formula  symmetry  functional  shear modulus [GPa]
Cu15Ir3Os2Ru20  I-43m  ML-r2SCAN  101
Th3Co2Ge7  Cmmm  ML-r2SCAN  63
BeInSbTe  R3m  ML-r2SCAN+rVV10  27.4
NiIrAs  C2  ML-r2SCAN  56